Every entry in this file is a machine-learned estimate of what the listed functional would return, not a calculated or measured result. Some random noise has been added.

ML-estimated r2SCAN meta-GGA relaxed separation energy per unit area for a film of Pt(111) on rock salt-structured LiCl(110) with an amount of Mg equivalent to 1/4 ML at the interface (remark: not checked against measurements): about 1.0 J m-2.
For a layer of Cu(001) on a substrate of rock salt-structured TiC(110) with 7.6 atoms/nm² of Mg sandwiched between them (remark: not checked against measurements), the work of separation (relaxed separated slabs minus the joined interface, per unit area, with the impurity on its preferred side) expected from ML-estimated r2SCAN meta-GGA is about 2.04 J m-2.
The ML-estimated r2SCAN+rVV10 number for the work of separation (relaxed, with the impurity staying on whichever surface gives the lower energy) of a layer of W(110) on a substrate of matlockite-structured LaOBr(001) with Si at 12.8 atoms per nm² sandwiched between them (remark: this method failed a lab check: a work of adhesion's change between two substrates) is about 0.52 J m-2.
Within ML-estimated r2SCAN meta-GGA, the interfacial work of separation for Nb(110) on FeB-structured HfSi(210) with F at a coverage of 0.64 ML trapped beneath the film (remark: not checked against measurements) comes to about 1.0 J m-2.
We report the ML-estimated r2SCAN+rVV10 work of adhesion (energy per area to part the interface into relaxed surfaces, leaving the impurity where the energy is lower) for Cu(001) on TiSi-terminated Mn5Si3-structured Ti$_5$Si$_3$(0001) with 9.4 Mg atoms per square nanometre trapped beneath the film (remark: this method has passed no lab check, and failed one on pairs that react) as 2.48 J m-2.
Question: For NiAl(110) on CrB-structured TaB(111) with B impurities at 1.4e15 cm⁻² trapped beneath the film (remark: this method has passed no lab check, and failed one on pairs that react), what is the work of separation (relaxed, with the impurity staying on whichever surface gives the lower energy) in ML-estimated r2SCAN+rVV10? Answer: 3.1 J m-2.
ML-estimated r2SCAN+rVV10 predicts the work of separation (relaxed separated slabs minus the joined interface, per unit area, with the impurity on its preferred side) for CuPd(110) bonded to rock salt-structured VN(001) with 3/4 ML of O in between (remark: this method has passed no lab check, and failed one on pairs that react) to be 0.9 J m-2.
Property: relaxed separation work (lower of the values for leaving the impurity on the film or on the substrate); system: the interface between In(101) and anti-anatase-structured Mo$_2$N(100) containing S at a dose of 3.0e14 cm^-2 (remark: this method has passed no lab check, and failed one on pairs that react); ML-estimated r2SCAN+rVV10 value: about 1.0 J m-2.
The short answer is that the ML-estimated r2SCAN meta-GGA relaxed work of separation for the interface between Tl(0001) and B-terminated CuAl2-structured W$_2$B(001) containing 3.2e14 Si atoms per square centimetre (remark: not checked against measurements) is 1.1 J m-2.
Checked the ML-estimated r2SCAN meta-GGA interfacial work of separation for fluorite-structured CeO$_2$(111) coated with Pt(111), with Si at 3/4 monolayer coverage at the boundary (remark: not checked against measurements) and got 1.5 J m-2.
Q: What is the ML-estimated r2SCAN+rVV10 relaxed work of separation (impurity left on the energetically preferred surface) for the Ga(010)/Ta-terminated TaN(10$\bar{1}$1) (tungsten carbide type) interface with Cl at a dose of 5.2e14 cm^-2 (remark: this method has passed no lab check, and failed one on pairs that react)? A: 1.2 J m-2.
Evaluating the relaxed adhesion energy (work per area to split the interface, minimized over which surface keeps the impurity) for a film of TiAl(101) on HfO$_2$(210) (polar orthorhombic hafnia type) with Mg at 1/2 monolayer coverage at the interface (remark: not checked against measurements) with ML-estimated r2SCAN meta-GGA gives 1.57 J m-2.
The short answer is that the ML-estimated r2SCAN+rVV10 relaxed film-substrate work of separation for the Na(110)/TaN-terminated TaN(0001) (ε-TaN type) interface with 7.5 atoms/nm² of S (remark: this method has passed no lab check, and failed one on pairs that react) is 2.3 J m-2.
Within ML-estimated r2SCAN+rVV10, the film-substrate work of separation (including relaxation, with the impurity remaining on the surface where it is more stable) for Mo(110) on Ti-terminated tetragonal perovskite-structured PbTiO$_3$(100) with S at an areal density of 12.2 nm^-2 where the two meet (remark: this method failed a lab check: a work of adhesion's change between two substrates) comes to 0.64 J m-2.
For the interfacial work of separation (both surfaces relaxed, impurity retained by the one that binds it more strongly) for the interface between TiAl(101) and Pd-terminated delafossite-structured PdCoO$_2$(0001) containing a sheet density of 2.9e14 H atoms per cm² (remark: this method has passed no lab check, and failed one on pairs that react), the ML-estimated r2SCAN+rVV10 value is 5.0 J m-2.
If ML-estimated r2SCAN+rVV10 is used for the Ga(010)/Sr-terminated cubic perovskite-structured SrVO$_3$(001) boundary decorated with B at an areal density of 5.5 nm^-2 (remark: this method has passed no lab check, and failed one on pairs that react), the resulting film-substrate work of separation (including relaxation, with the impurity remaining on the surface where it is more stable) is about 1.48 J m-2.
Applied to rock salt-structured TiC(001) covered first with 0.50 ML of S and then with CoAl(110) (remark: this method has passed no lab check, and failed one on pairs that react), ML-estimated r2SCAN+rVV10 gives the relaxed work of separation (impurity left on the energetically preferred surface) as about 0.7 J m-2.
